Formula & Space group & System & Method & Remark & Result \\
\hline
hexagonal titanium & P6$_3$/mmc, hexagonal & Ga as a dilute alloying solute & ML-r2SCAN & - & solution energy relative to the elemental solute -1.15 eV \\
Cd in the Co matrix (T = 750 K) & - & - & ML-r2SCAN & - & ΔG$_{seg}$ (bulk → GB) -0.67 eV \\
glassy silicon magnesium strontium oxide (Si$_{0.42}$Mg$_{0.32}$Sr$_{0.26}$O$_{1.42}$) & - & - & ML-r2SCAN & a learned potential made the glass & total dielectric constant (electronic + ionic) 8.6 \\
InAs0.9375Sb0.0625/In0.625Ga0.375P on In0.375Ga0.625As(001) & - & - & ML-HSE06 + spin-orbit coupling & this method failed a lab check & CBO (In$_{0.625}$Ga$_{0.375}$P relative to InAs$_{0.9375}$Sb$_{0.0625}$) 0.61 eV \\